Estimates, from a fitted model

Caption: Cu₀.₇₅Ag₀.₂Sb₀.₉Bi₀.₁Te₂ unit cell. ML-estimated band gap: 0.42 eV.
Re: ML-estimated bulk modulus B of Al₁₂Se
It's 86 GPa.